Rough figures, taken from calculations and perturbed at random

At the approximate HSE06 level, Ga at a site normally held by Zr as a nearest neighbour of Hf at a site normally held by Zr in baddeleyite (ZrO2) (remark: the host may rearrange around Ga_Zr–Hf_Zr(+2); the host may rearrange around Ga_Zr(+2)) shows a complex binding energy for total charge +2 of 0.1 eV.
According to approximate HSE06, the Sr_La-H_i pair in hexagonal La2O3 (remark: the host may rearrange around Sr_La–H_i(+1)) has a binding energy associated with Sr_La(0) + H_i(+1) → Sr_La–H_i(+1) of 0.58 eV.
At the approximate HSE06 level, a nearest-neighbor pair of an extra, interstitial H atom and a F_i interstitial in monoclinic HfO2 (remark: F_i–H_i can rearrange into a lower defect; the host may rearrange around F_i(0); F_i can rearrange into a lower defect) shows a binding energy, neutral complex from neutral partners of 5.11 eV.
At the approximate HSE06 level, one Ca atom in place of a host Al atom as a nearest neighbour of S occupying one N site in wurtzite AlN in P63mc shows a binding energy in the neutral charge state of 4.33 eV.
At the approximate HSE06 level, a single Sn atom replacing Ga with As at a site normally held by N as its nearest neighbour in wurtzite GaN shows a binding energy in the neutral charge state of -0.35 eV.
At the approximate HSE06 level, Be occupying one Ga site immediately neighbouring Te on the As sublattice in zinc-blende GaAs shows a binding energy for Be_Ga(-1) + Te_As(+1) → Be_Ga–Te_As(0) of 0.72 eV.
At the approximate HSE06 level, Al replacing a Si atom next to a Si_Hf substitution in hafnon, HfSiO4 (remark: Al_Si–Si_Hf can rearrange into a lower defect) shows an energy lowering upon pairing, Al_Si(-1) + Si_Hf(-2) → Al_Si–Si_Hf(-3) of -0.69 eV.
According to approximate HSE06, substitutional Mg on the Si sublattice paired with S replacing an O atom in α-quartz SiO2 has a complex binding energy, Mg_Si(-2) + S_O(0) → Mg_Si–S_O(-2) of 0.74 eV.